Surrogate-model predictions

Q: What does ML-estimated DFT-HSE06 give for the aluminum-vacancy pair (AlZr–VZr) in monoclinic zirconia (#14)?
A: The binding energy of the complex ((Al$_\text{Zr}$-Va$_\text{Zr}$)′′′ formed from Al$_\text{Zr}$′ + Va$_\text{Zr}$′′, energy released on pairing) is 0.7 eV.

Task: estimate the estimated DFT-HSE06 result for the aluminum-hafnium pair (Al$_\text{Hf}$–Hf$_\text{i}$) in baddeleyite-type hafnium oxide (remark: shallow levels aren't counted).
Answer: (+1/0) defect level above the top of the valence band 4.92 eV

Q: What does ML-estimated DFT-HSE06 give for the silicon-manganese pair (Si$_\text{C}$–Mn$_\text{i}$) in 4H-silicon carbide (remark: shallow levels aren't counted)?
A: The (+2/+1) defect level above the top of the valence band is 1.31 eV.

Task: estimate the ML-predicted DFT-HSE06 result for the beryllium-hafnium pair (BeAl–HfAl) in θ-alumina.
Answer: binding energy of the complex ((Be$_\text{Al}$-Hf$_\text{Al}$)′′ formed from Be$_\text{Al}$′ + Hf$_\text{Al}$′, energy released on pairing) -0.08 eV